Estimates, from a fitted model

Columns: ML-estimated volume per atom [Å³]; ML-estimated bulk modulus [GPa]
K<sub>3</sub>HoAs<sub>2</sub>O<sub>8</sub>, 15.92 51
sodium barium vanadium oxide (NaBaVO<sub>4</sub>), 15.33 57
CsAsH4NO3F, 13.23 18.3
SrBr<sub>2</sub>O<sub>6</sub>, 16.37 31.9
HoKCsClF<sub>8</sub>, 17.86 22.4
cesium cadmium hafnium selenide (Cs<sub>2</sub>CdHfSe<sub>4</sub>), 34.9 16.6
Nb<sub>2</sub>K<sub>3</sub>PSe<sub>11</sub>, 28.1 18.5
strontium cadmium arsenide (Sr<sub>3</sub>Cd<sub>4</sub>As<sub>4</sub>), 26.2 51